These calculated values have been blurred a little, so none is exact.

For Na on Zn's site next to interstitial H in wurtzite ZnO (P63mc) (remark: a level of Na_Zn may be missing), we find the approximate HSE06 association energy (neutral defects, energy cost of separating the pair) to be 3.49 eV.
Approximate HSE06 predicts the association energy (neutral defects, energy cost of separating the pair) for Au on Si's site next to interstitial vanadium (V, which isn't a vacancy) in diamond cubic Si (Fd-3m) to be about 1.7 eV.
For Zr on Sc's site next to a vacancy of Sc in cubic Sc2O3 (Ia-3), approximate HSE06 gives the association energy (neutral defects, energy cost of separating the pair) as about 4.1 eV.
Turning to the (C_N + O_N) complex in beta-Si3N4 (P6_3/m, #176) (remark: the host may rearrange around O_N(0)), the approximate HSE06 association energy (neutral defects, energy cost of separating the pair) amounts to about 2.5 eV.
The predicted association energy (neutral defects, energy cost of separating the pair) for the (Al_Ga + S_N) complex in GaN, using approximate HSE06, is -0.2 eV.
Next is the (O_As + O_As) complex in GaAs (remark: the host may rearrange around O_As–O_As(0)), where approximate HSE06 puts the association energy (neutral defects, energy cost of separating the pair) at about 1.71 eV.
Approximate HSE06 | the (B_Si + H_i) complex in 3C-SiC (F-43m, #216) | association energy (neutral defects, energy cost of separating the pair) | 5.05 eV
Result for the (P_Si + H_i) complex in Si, approximate HSE06 level, association energy (neutral defects, energy cost of separating the pair): about 1.8 eV.
Evaluating the association energy (neutral defects, energy cost of separating the pair) for the (Si_Hf + v_Hf) complex in hafnon (HfSiO4) with approximate HSE06 gives 2.02 eV.
For Zn on Sn's site next to a vacancy of O in rutile SnO2 (P42/mnm), the association energy (neutral defects, energy cost of separating the pair) at the approximate HSE06 level of theory is 5.58 eV.
At the approximate HSE06 level, the association energy (neutral defects, energy cost of separating the pair) for the (Bi_Si + Ga_Si) complex in Si is 1.73 eV.
This section concerns Hf on Zr's site next to Sc on Zr's site in monoclinic ZrO2 (P21/c), whose association energy (neutral defects, energy cost of separating the pair) in approximate HSE06 is about -0.04 eV.
With exchange and correlation described by approximate HSE06, the association energy (neutral defects, energy cost of separating the pair) for the (In_Ga + O_N) complex in GaN is about 0.29 eV.
Going by approximate HSE06, the association energy (neutral defects, energy cost of separating the pair) for the (In_Si + N_Si) complex in Si should be 2.18 eV.
System: the (Ge_Si + Si_C) complex in 4H-SiC (remark: Ge_Si–Si_C(0) can rearrange into a lower defect); functional: approximate HSE06; association energy (neutral defects, energy cost of separating the pair): about 0.02 eV.
What does approximate HSE06 give for the association energy (neutral defects, energy cost of separating the pair) of Be on B's site next to O on N's site in BN (F-43m)? about 6.5 eV.
